The numbers that follow are not calculations or measurements: all are machine-learned estimates of what the specified method would give. Some random noise has been added.

Checked the surrogate HSE06 overall binding energy for a complex of one vacancy and one Ga and two N on adjoining lattice sites in germanium (remark: all defects neutral) and got 3.9 eV.
The binding energy (cost of moving the two defects far apart, all species neutral) for hafnon, HfSiO4 with a single S interstitial sitting right next to the Au interstitial, according to surrogate HSE06, is about 1.50 eV.
Within surrogate HSE06, the pair stabilization energy (energy saved by combining two neutral defects into a neutral complex) for the Ta adatom next to Ta on the W sublattice in monolayer WS2 comes to 2.0 eV.
Based on surrogate HSE06, the trapping energy (energy released when the neutral cluster binds one more neutral interstitial) for the defect in Ge made by adding the Pt_i defect to a vacancy decorated with three N on adjacent substitutional sites is estimated at 1.76 eV.
Estimated full dissociation energy (cost of separating the cluster into a vacancy and individual dopants, all neutral) for the AlSe3V cluster in silicon (surrogate HSE06): about 8.74 eV.
Surrogate HSE06 puts the binding energy (energy released when two neutral defects form a neutral pair) for the first-neighbour pair formed by one H atom in place of a host O atom and the Ru_i defect in quartz-type GeO2 at about 3.92 eV.
Surrogate HSE06 puts the interstitial binding energy (relative to the existing neutral cluster and a distant neutral interstitial, positive if bound) for an interstitial Pt atom bound to a vacant site bordered by two N in substitutional positions in silicon at 3.3 eV.
Applied to germanium containing the C interstitial attached to a vacant site bordered by four B in substitutional positions (remark: all defects neutral), surrogate HSE06 gives the binding energy of the added interstitial as about 3.9 eV.
Our surrogate r2SCAN estimate of the interfacial dopant segregation energy for an interstitial Zr atom at the buried interface of Ru-covered Si(110) (remark: an idealized interface) is about -2.22 eV.
Modelling B at an interstitial site directly beside substitutional Bi on the O site in zircon, ZrSiO4 with surrogate HSE06, one finds that the defect-pair binding energy (all species neutral, positive for attraction) is 2.6 eV.
In surrogate HSE06, the neutral-pair binding energy (positive when the pair is more stable than its separate neutral parts) associated with the nearest-neighbour pair of Sb on the Te sublattice and Mo at a site normally held by Cd in zinc-blende CdTe is 1.7 eV.
If surrogate HSE06 is used for one O atom in an interstitial position in the first coordination shell of a single O atom replacing As in zinc-blende BAs, the resulting association energy (energy released on pairing, with all species neutral) is 3.75 eV.
Using surrogate r2SCAN, we find that the energy of segregation (dopant at the optimal interface site minus dopant in the semiconductor) for interstitial Ni at the boundary between Ge(001) and a film of amorphous Tm0.9Zn0.1O1.45 (remark: an idealized interface; a learned potential made the glass) is -1.9 eV.
For TiSi(110) (FeB structure) coated with Rh(111), with H at 12.6 atoms per nm² at the boundary (remark: not checked against measurements), the work of separation after relaxation expected from surrogate r2SCAN is 2.6 J/m2.
With surrogate r2SCAN, the relaxed work of separation for WO2(111) (tugarinovite structure) covered first with 3.6 atoms/nm² of Al and then with W(110) (remark: not checked against measurements) is 1.66 J/m2.
Note that the surrogate r2SCAN+rVV10 relaxed separation energy per unit area for the AgMg(110)/MoB2(10-14) (rhombohedral MoB2 structure) boundary decorated with 12.8 atoms of N per square nanometre (remark: this method has passed no lab check, and failed one on pairs that react) is 2.89 J/m2.
In surrogate r2SCAN, the relaxed separation energy per unit area associated with TiSi(001) (FeB structure) covered first with Si at a coverage of 2.00 ML and then with K(110) (remark: not checked against measurements) is 1.1 J/m².
